Estimated by a model fitted to DFT

compound & symmetry & system & functional & result \\
\hline
beta-Si$_3$N$_4$ & - & complex of a H interstitial and Ca replacing Si & surrogate DFT-HSE06 & binding energy (positive if they attract) (Ca_Si(0) + H_i(+1) → Ca_Si–H_i(+1)) 1.26 eV \\
quartz-type GeO$_2$ & - & complex of Mg replacing Ge and Be replacing Ge & estimated DFT-HSE06 & binding energy (positive if they attract) (Be_Ge(0) + Mg_Ge(+2) → Be_Ge–Mg_Ge(+2)) 1.93 eV \\
Si & - & complex of a Na interstitial and a vacancy & ML-predicted DFT-HSE06 & binding energy (positive if they attract) (v_Si(-2) + Na_i(+1) → v_Si–Na_i(-1)) 1.32 eV \\
α-quartz SiO2 & P3221 & Na on Si's site next to interstitial C & surrogate DFT-HSE06 & binding energy (positive if they attract) (between neutral defects) 6.26 eV \\
wurtzite BeO & No. 186 & complex of a missing Be atom and W replacing Be & estimated DFT-HSE06 & binding energy (positive if they attract) (W_Be(-2) + v_Be(-2) → W_Be–v_Be(-4)) -1.26 eV \\
zinc-blende ZnS & No. 216 & complex of a Mn interstitial and Na replacing Zn & ML-DFT-HSE06 & binding energy (positive if they attract) (Na_Zn(-1) + Mn_i(+3) → Na_Zn–Mn_i(+2)) 1.72 eV \\
MgO & Fm-3m & C on O's site next to P on O's site & estimated DFT-HSE06 & binding energy (positive if they attract) (C_O(+2) + P_O(+1) → C_O–P_O(+3)) 3.19 eV \\
diamond-cubic Ge & Fd-3m & N on Ge's site next to interstitial Li & estimated DFT-HSE06 & binding energy (positive if they attract) (N_Ge(-1) + Li_i(+1) → N_Ge–Li_i(0)) 0.98 eV \\